crystal & space group & theory & remark & result \\
\hline
trigonal SrMg$_2$N$_2$(10-11)/monoclinic BiVO$_4$(010) & - & ML-r2SCAN+rVV10 with HSE06 band edges & - & hole barrier from the film into the substrate 2.02 eV \\
Rb$_5$SnAs$_2$P & Pnma, No. 62 & ML-r2SCAN+rVV10 & - & directionally averaged lattice thermal conductivity κ$_l$ at 300 K for a monoisotopic composition (Peierls–Boltzmann equation, r2SCAN) 0.38 W/(m K) \\
Sc$_8$In$_6$GeTe$_3$S$_4$ & P4/nmm, No. 129 & ML-r2SCAN & - & elastic shear modulus 33.1 GPa \\
non-crystalline silicon magnesium oxide (Mg/(Si+Mg) = 0.25) & - & ML-r2SCAN+rVV10 & a learned potential made the glass & Young's modulus of elasticity 75 GPa \\
Cr3Lu2O6 & I4/mmm & ML-r2SCAN & - & ε$_s$ 18.7 \\
Zr$_4$PuC$_4$ & I4/m, No. 87 & ML-r2SCAN, quasi-harmonic to first order & - & direction-averaged linear expansion coefficient α$_L$(300 K) computed with the r2SCAN functional 5.8 ppm/K \\
Nd$_4$SmN$_4$ & C2/m, No. 12 & ML-PBEsol & - & elastic shear modulus 66 GPa \\
In$_2$Ge$_2$S$_3$(01-12) & P3m1, No. 156 & ML-r2SCAN+rVV10 & - & IP 4.99 eV \\